Approximate values from a learned model for possibly hypothetical materials (not calculations):

Crystal; Symmetry; Case; Functional; Remark; Result
Hf₁₈Ta₁₈CuGe₁₇C₁₈; P3m1, #156; -; ML-r²SCAN; -; modulus of rigidity 112 GPa
AlGaSe₃; P2₁, #4; -; ML-r²SCAN, without spin-orbit coupling, over all directions; -; conduction-band effective mass 0.30 m_e
Ba₄Ni₁₇Sb₉N₂; P6̄2m, #189; -; ML-r²SCAN; -; B_0 95 GPa
YPd3Ge2; P63/mmc; neutral Ge vacancy, Ge-rich; ML-r²SCAN; -; defect formation energy 1.47 eV
YMg₅Pt₂; Immm, #71; -; ML-r²SCAN; -; intraband plasma frequency 5.15 eV
Mg₉ZnSi₃Hg₉As₆Se₁₆; R3, #146; -; ML-r²SCAN and r²SCAN+rVV10; -; low-frequency dielectric constant 12.6
Pb(111) on ZnF2(110) (rutile structure); -; -; ML-r²SCAN+rVV10 with HSE06 band edges; -; barrier height Φ_Bn 0.63 eV
AsSe; Fm-3m; neutral As vacancy, As-rich; ML-r²SCAN; -; defect formation energy -0.62 eV
Pt(001)/BaO-terminated BaTiO₃(001) (cubic perovskite type); -; -; ML-r²SCAN+rVV10; this method failed a lab check; interfacial cleavage energy 1.04 J/m^2
junction between Al₀.₁₂₅Ga₀.₈₇₅N and In₀.₁₈₇₅Al₀.₃₇₅Ga₀.₄₃₇₅N, (0001) orientation, at the in-plane lattice constant of AlN; -; -; ML-HSE06 with spin–orbit coupling; this method failed a lab check; electron barrier from Al₀.₁₂₅Ga₀.₈₇₅N into In₀.₁₈₇₅Al₀.₃₇₅Ga₀.₄₃₇₅N -0.33 eV
Mg₃Np₄S₁₂F₂(110) surface; C2/c, #15; -; ML-r²SCAN; -; specific surface energy 0.49 J/m^2
YSb on amorphous HfO2; -; -; ML-r²SCAN; a learned potential made the glass; ideal work of separation with unrelaxed surfaces 1.94 J/m^2
a-Al–Ta–Si–O (32.9 at.% Al, 3.4 at.% Ta, 1.9 at.% Si and 61.8 at.% O); -; -; ML-r²SCAN+rVV10; a learned potential made the glass; formation energy E_f -3.19 eV/atom
interface between YNi and AlSb(001); -; -; ML-r²SCAN; -; interfacial energy γ -0.55 J/m^2
BaCdScF₇; Cmcm, #63; -; ML-r²SCAN; -; m_h 10.0 m_e
face-centered cubic Al(100)/orthorhombic PdSe₂(001) junction; -; -; ML-r²SCAN+rVV10; this method failed a lab check; work of separation (WoS) 1.02 J/m^2